Estimated by a model fitted to DFT

Formula	Space group	System	Theory	Remark	Result
low quartz (SiO2)	-	complex of Be at the Si position and S at the O position (Be_Si–S_O)	ML-estimated HSE06	shallow levels aren't counted	transition level above valence band (-1/-2) 4.65 eV
m-HfO2	-	complex of W at the Hf position and Cr in an interstitial position (W_Hf–Cr_i)	surrogate HSE06	-	binding energy (positive if they attract) (Fermi level at the host's own trapped hole's level) -1.42 eV
zinc-blende InP	-	complex of Be at the In position and Ga at the P position (Be_In–Ga_P)	ML-predicted HSE06	-	binding energy (positive if they attract) (Be_In(-1) + Ga_P(-1) → Be_In–Ga_P(-2)) -0.04 eV
alpha-Al2O3	-	complex of Si at the O position and Zn at the Al position (Si_O–Zn_Al)	estimated HSE06	shallow levels aren't counted	transition level below conduction band (+1/-1) 4.46 eV
cubic diamond (C)	-	complex of a substitutional Al dopant and a substitutional Hf dopant (Al_C–Hf_C)	surrogate HSE06	shallow levels aren't counted	transition level above valence band (+2/+1) 0.26 eV
4H-SiC	P63mc	Ga on Si's site next to N on Si's site	surrogate HSE06	shallow levels aren't counted	transition level above valence band (0/-1) 2.49 eV
beta-Ga2O3	No. 12	complex of Mo at the Ga position and the Ga self-interstitial (Mo_Ga–Ga_i)	ML-predicted HSE06	-	binding energy (positive if they attract) (Mo_Ga(0) + Ga_i(+3) → Mo_Ga–Ga_i(+3)) 0.61 eV
monoclinic ZrO2	No. 14	complex of W at the Zr position and N in an interstitial position (W_Zr–N_i)	ML-HSE06	shallow levels aren't counted	transition level below conduction band (+1/0) 2.26 eV